According to ML-DFT (r2SCAN), a-Al0.42Ta0.36La0.22O1.86 (remark: a learned potential made the glass) has an energy of formation of -3.22 eV atom⁻¹.

According to ML-DFT (r2SCAN), a-Sc0.75Ta0.22Si0.03O1.735 (remark: a learned potential made the glass) has an energy of formation of -3.31 eV atom⁻¹.

According to ML-DFT (r2SCAN), amorphous La54S46 oxynitride with 34% N (remark: a learned potential made the glass) has an energy of formation of -2.44 eV atom⁻¹.

According to ML-DFT (r2SCAN), 89SiO2·11TiO2 glass (remark: a learned potential made the glass) has an energy of formation of -2.94 eV atom⁻¹.

At the ML-DFT (r2SCAN) level, a-Al0.74La0.19Si0.07O1.535 (remark: a learned potential made the glass) shows an energy of formation of -3.25 eV atom⁻¹.

According to ML-DFT (r2SCAN), amorphous Si46Ti33Y21 oxide (remark: a learned potential made the glass) has an energy of formation of -3.15 eV atom⁻¹.

At the ML-r2SCAN+D3 level, a-Ge0.14N0.6Se0.13S0.13 (remark: a learned potential made the glass) shows an energy of formation of -0.70 eV atom⁻¹.

At the ML-r2SCAN+D3 level, a-As0.46Sb0.12Se0.42 (remark: a learned potential made the glass) shows an energy of formation of 0.00 eV atom⁻¹.

According to ML-DFT (r2SCAN), a-AlMgGeOxNy (Al:Mg:Ge = 42:32:26, O:N = 60:40) (remark: a learned potential made the glass) has an energy of formation of -2.04 eV atom⁻¹.

According to ML-r2SCAN+D3, amorphous As18Sb16Sc11Te55 (remark: a learned potential made the glass) has an energy of formation of -0.13 eV atom⁻¹.

At the ML-DFT (r2SCAN) level, a-Si0.65Sc0.35O1.825 (remark: a learned potential made the glass) shows an energy of formation of -3.14 eV atom⁻¹.

At the ML-r2SCAN+D3 level, a-Ge0.16Se0.15S0.69 (remark: a learned potential made the glass) shows an energy of formation of -0.07 eV atom⁻¹.

According to ML-r2SCAN+D3, a-Ge0.31Te0.06S0.63 (remark: a learned potential made the glass) has an energy of formation of -0.23 eV atom⁻¹.

According to ML-DFT (r2SCAN), a-TaSiOxNy (Ta:Si = 69:31, O:N = 89:11) (remark: a learned potential made the glass) has an energy of formation of -2.68 eV atom⁻¹.

At the ML-r2SCAN+D3 level, a-Ge0.17As0.1Sb0.47Te0.18Se0.08 (remark: a learned potential made the glass) shows an energy of formation of 0.02 eV atom⁻¹.

At the ML-DFT (r2SCAN) level, a-LaSiAlOxNy (La:Si:Al = 52:34:14, O:N = 80:20) (remark: a learned potential made the glass) shows an energy of formation of -2.99 eV atom⁻¹.

At the ML-r2SCAN+D3 level, a-Ge0.4Si0.14Se0.46 (remark: a learned potential made the glass) shows an energy of formation of -0.12 eV atom⁻¹.

At the ML-DFT (r2SCAN) level, a-Si0.65Mg0.2Y0.15O1.725 (remark: a learned potential made the glass) shows an energy of formation of -3.05 eV atom⁻¹.

According to ML-DFT (r2SCAN), a-SiAlTaOxNy (Si:Al:Ta = 50:31:19, O:N = 66:34) (remark: a learned potential made the glass) has an energy of formation of -2.25 eV atom⁻¹.

At the ML-DFT (r2SCAN) level, amorphous Al46Si24La20Y10 oxide (remark: a learned potential made the glass) shows an energy of formation of -3.29 eV atom⁻¹.

At the ML-r2SCAN+D3 level, a-Ge0.05Si0.09Se0.86 (remark: a learned potential made the glass) shows an energy of formation of -0.09 eV atom⁻¹.

According to ML-r2SCAN+D3, amorphous Sb15Ga10Se75 (remark: a learned potential made the glass) has an energy of formation of -0.15 eV atom⁻¹.

According to ML-DFT (r2SCAN), amorphous Si60Y35Ni5 oxide (remark: a learned potential made the glass) has an energy of formation of -3.20 eV atom⁻¹.

At the ML-r2SCAN+D3 level, a-Ga0.16Ge0.26Si0.13S0.45 (remark: a learned potential made the glass) shows an energy of formation of -0.32 eV atom⁻¹.